A fitted model's guesses for possibly hypothetical materials (not simulated directly):

We ran ML-r2SCAN on a neutral missing Cu atom in CuNi (P6$_3$/mmc) (Cu-rich) and found that its defect formation energy is 1.4 eV.

We ran ML-r2SCAN on a neutral missing Sn atom in Sn$_2$CuCo (P4/nmm) (Sn-rich) and found that its defect formation energy is 1.0 eV.

We ran ML-r2SCAN on a neutral O vacancy in AlW11O25 (P1) (O-rich) and found that its defect formation energy is 5.0 eV.

We ran ML-r2SCAN on a neutral Se vacancy in AsSe (Cmcm) (Se-rich) and found that its defect formation energy is 0.5 eV.